Formula & Space group & Method & abs. cross section per particle volume (small sphere in water, 700–1350 nm) [μm²/μm³] \\
\hline
monoclinic HfZr2TaN4 & P2/m, #10 & ML-r2SCAN meta-GGA & 0.90 \\
triclinic MoAg4Pt4 & P1, #1 & ML-r2SCAN meta-GGA & 3.41 \\
orthorhombic Cu3Ti & Pmmn, #59 & ML-r2SCAN meta-GGA & 5.20 \\
monoclinic Ba8Ca2Zn & C2/m, #12 & ML-r2SCAN meta-GGA & 8.09 \\
orthorhombic Tb2MoH2 & Aea2, #41 & ML-r2SCAN meta-GGA & 5.84 \\
tetragonal Ba2Mg4Ge3Bi & P-4m2, #115 & ML-r2SCAN meta-GGA & 8.08 \\
Sc5AlZn4GaCo2 & P-6m2 & ML-r2SCAN meta-GGA & 5.31 \\
tetragonal Sr2In7Sn & P-4m2, #115 & ML-r2SCAN meta-GGA & 4.38 \\
tetragonal Zr3Mn2Al & P4/mmm, #123 & ML-r2SCAN meta-GGA & 4.31 \\
trigonal Mg2Ni3Ti & P-3m1, #164 & ML-r2SCAN meta-GGA & 6.66 \\
ScNi2Sn & Fm-3m & ML-r2SCAN meta-GGA & 6.34 \\
tetragonal SrPt2Ga2 & I4/mmm, #139 & ML-r2SCAN meta-GGA & 4.57 \\
orthorhombic Ca4Au & Cmce, #64 & ML-r2SCAN+rVV10 & 5.39 \\
NiAs-type NiPb & - & ML-r2SCAN meta-GGA & 4.76 \\
orthorhombic CaIrSi & Cmce, #64 & ML-r2SCAN meta-GGA & 6.23 \\
monoclinic La4N2Ga & C2/m, #12 & ML-r2SCAN meta-GGA & 7.36 \\